Surrogate-model predictions

Within estimated hybrid DFT (HSE06), an I–vacancy defect pair (I_O–V_O) in baddeleyite-type hafnium oxide is found to have an E_b for (I_O–V_O)⁵⁺ from I_O³⁺ + V_O²⁺ (positive = bound) of 0.1 eV. Br on O's site next to interstitial C in α-Al2O3 (R-3c) was studied in ML-hybrid DFT (HSE06), where its E_b for (Br_O–Cᵢ)⁵⁺ from Br_O⁺ + Cᵢ⁴⁺ (positive = bound) equals -1.19 eV. A La–Cr defect pair (La_In–Crᵢ) in zinc-blende indium phosphide (F4̄3m) was studied in ML-hybrid DFT (HSE06), where its E_b for neutral pair from neutral constituents (positive = bound) equals 0.16 eV. Within estimated hybrid DFT (HSE06), Au migration by the interstitial mechanism in HfZrO4 (Pc) (ordered ferroelectric, charge +2) is found to have a migration barrier of 1.78 eV. An As–vacancy defect pair (As_Ga–V_As) in zinc-blende gallium arsenide (F4̄3m) was studied in ML-hybrid DFT (HSE06), where its E_b for (As_Ga–V_As)⁰ from As_Ga⁺ + V_As⁻ (positive = bound) equals 1.47 eV. A Be–Re defect pair (Be_Si–Re_Si) in beta-silicon carbide was studied in estimated hybrid DFT (HSE06) (remark: shallow levels aren't counted), where its E(0/-) - E_VBM equals 1.67 eV. A Si–Ti defect pair (Si_In–Ti_In) in IGZO (P2/m) (ordered mixed crystal) was studied in ML-estimated hybrid DFT (HSE06), where its E_b for (Si_In–Ti_In)²⁺ from Si_In⁺ + Ti_In⁺ (positive = bound) equals -0.11 eV. A Zr–Cl defect pair (Zr_In–Clᵢ) in CuAu-I ordered In₀.₅Ga₀.₅As (P4̄m2) (ordered mixed crystal) was studied in ML-estimated hybrid DFT (HSE06), where its E_b for (Zr_In–Clᵢ)²⁺ from Zr_In⁺ + Clᵢ⁺ (positive = bound) equals 0.13 eV. A La–Zn defect pair (La_Y–Zn_Y) in cubic yttrium oxide (Ia3̄) was studied in ML-predicted hybrid DFT (HSE06) (remark: shallow levels aren't counted), where its E(0/-) - E_VBM equals 1.12 eV. Within estimated hybrid DFT (HSE06), Ca on Si's site next to F on N's site in Si2N2O (Cmc21) (remark: shallow levels aren't counted) is found to have an E(2-/4-) - E_VBM of 6.46 eV. N on O's site next to interstitial Cr in α-quartz SiO2 (P3221) was studied in ML-hybrid DFT (HSE06) (remark: shallow levels aren't counted), where its E(0/-) - E_VBM equals 6.32 eV. Within ML-predicted hybrid DFT (HSE06), diffusion of interstitial Se in zirconia (P2₁/c) (monoclinic, net charge +6) is found to have a migration barrier of 2.61 eV. Within estimated hybrid DFT (HSE06), a N–Y defect pair (N_S–Y_Mo) in molybdenite (molybdenum disulfide) (P6₃/mmc) is found to have an E_b for Fermi level at the valence band maximum (positive = bound) of 0.78 eV. Within ML-predicted hybrid DFT (HSE06), a S–Mn defect pair (S_N–Mnᵢ) in wurtzite aluminum nitride (P6₃mc) is found to have an E_b for Fermi level at the valence band maximum (positive = bound) of -1.85 eV. A Cd–Mg defect pair (Cd_Si–Mg_Si) in β-silicon nitride was studied in surrogate hybrid DFT (HSE06), where its E_b for (Cd_Si–Mg_Si)⁴⁻ from Cd_Si²⁻ + Mg_Si²⁻ (positive = bound) equals -2.12 eV. Within ML-DFT (r2SCAN), diffusion of interstitial Ge in tungsten diselenide (P6₃/mmc) (bulk 2H, doubly positive) is found to have a migration barrier of 1.28 eV. Within ML-predicted hybrid DFT (HSE06), a Be–Nb defect pair (Be_Ga–Nb_Ga) in α-gallium nitride (remark: shallow levels aren't counted) is found to have an E(0/-) - E_VBM of 3.17 eV. A Fe–Nb defect pair (Fe_Ga–Nb_Ga) in β-gallium oxide was studied in estimated hybrid DFT (HSE06), where its E_b for (Fe_Ga–Nb_Ga)⁻ from Fe_Ga⁻ + Nb_Ga⁰ (positive = bound) equals 0.16 eV. An In–La defect pair (In_Ti–La_Sr) in tetragonal strontium titanate (I4/mcm) was studied in ML-estimated hybrid DFT (HSE06), where its E_b for neutral pair from neutral constituents (positive = bound) equals 2.97 eV. An Al–O defect pair (Al_Zn–Oᵢ) in zinc telluride (F4̄3m) was studied in ML-hybrid DFT (HSE06), where its E_b for (Al_Zn–Oᵢ)⁺ from Al_Zn⁺ + Oᵢ⁰ (positive = bound) equals 0.28 eV. Within ML-predicted hybrid DFT (HSE06), a Ge–Zn defect pair (Ge_Ti–Zn_Ti) in rutile titanium dioxide (P4₂/mnm) is found to have an E_b for neutral pair from neutral constituents (positive = bound) of 0.13 eV. Within estimated hybrid DFT (HSE06), P on Ge's site next to Sr on Ge's site in rutile GeO2 (P42/mnm) is found to have an E_b for Fermi level at the valence band maximum (positive = bound) of 0.45 eV. Diffusion of interstitial As in indium oxide (Ia3̄) (bixbyite, singly negative) was studied in ML-predicted DFT (r2SCAN), where its migration barrier equals 1.43 eV. Within estimated hybrid DFT (HSE06), Ga on Sn's site next to Si on Sn's site in rutile SnO2 (P42/mnm) is found to have an E_b for neutral pair from neutral constituents (positive = bound) of 0.59 eV. An As–Cu defect pair (As_Zn–Cuᵢ) in B4 zinc oxide was studied in estimated hybrid DFT (HSE06), where its E_b for (As_Zn–Cuᵢ)⁰ from As_Zn⁺ + Cuᵢ⁺ + 2 e⁻ (positive = bound) equals 0.07 eV. Within surrogate hybrid DFT (HSE06), a Ba–S defect pair (Ba_Hf–S_O) in hafnium silicate (I4₁/amd) is found to have an E_b for Fermi level at the conduction band minimum (positive = bound) of -0.05 eV. A C–Mg defect pair (C_O–Mg_Be) in wurtzite beryllium oxide was studied in ML-predicted hybrid DFT (HSE06), where its E_b for (C_O–Mg_Be)⁻ from C_O⁻ + Mg_Be⁰ (positive = bound) equals 0.51 eV. Within estimated hybrid DFT (HSE06), Cd on Ga's site next to interstitial K in zinc-blende GaP (F-43m) is found to have an E_b for (Cd_Ga–Kᵢ)⁰ from Cd_Ga⁻ + Kᵢ⁺ (positive = bound) of 0.52 eV. Be on B's site next to Lu on B's site in BN (F-43m) was studied in surrogate hybrid DFT (HSE06), where its E_b for (Be_B–Lu_B)⁰ from Be_B⁻ + Lu_B⁺ (positive = bound) equals 1 eV. Within estimated hybrid DFT (HSE06), a Sb–Fe defect pair (Sb_Si–Feᵢ) in diamond cubic silicon (Fd3̄m) is found to have an E_b for (Sb_Si–Feᵢ)²⁺ from Sb_Si⁺ + Feᵢ⁺ (positive = bound) of -0.4 eV.